Properties predicted by machine learning

When orthorhombic YGa3In2 (space group #65) is calculated with ML-r2SCAN, the plasma frequency ω_p is 6.00 eV.
When Zr4CuAs (space group P4/mcc) is calculated with ML-r2SCAN, the plasma frequency ω_p is 2.99 eV.